Machine-learning estimates, not calculations

Compound  Method  W_sep [J/m2]
Cmcm Zr₃AlN (001) deposited on Pm3̄n Nb₃Te (111)  surrogate r²SCAN+rVV10  3.1
P4/mcc NbTe4(111) on Fm-3m TiN(100)  surrogate r²SCAN+rVV10  0.8